Estimates, from a fitted model

# ML-estimated thermal conductivity [W/m·K]; ML-estimated volume per atom [Å³]; ML-estimated shear modulus [GPa]
Ba2SnS2Se2, 0.88 30.6 16.0
Sb6MoPd3S20, 3.28 22.5 16.2
TiPd2In, 8.5 16.29 36.5
Li3SnSi7 (P21/m), 7.2 18.61 36.5
Zn0.98Cd0.02Se, 9.5 22.8 28.0
Ag12Sb4Se13, 0.248 24.2 6.6
Ba3Te2, 2.54 41.6 14.9
FeVP, 11.9 11.75 125
Re3Te4Cl, 1.30 26.1 17.3
Y2Ti2Se2O5, 2.63 15.52 53
CaIn2GeS6, 1.11 23.3 20.0
MnHg4Se5, 0.85 27.2 14.7
Mg2Ge0.89Si0.11, 4.19 21.7 46.5
cubic Ag7SbSe6 (P213), 0.245 22.9 11.3
Ca0.6La0.7Ti0.3Fe0.4O3, 1.99 12.66 70
Dy2CuO4, 6.5 12.35 69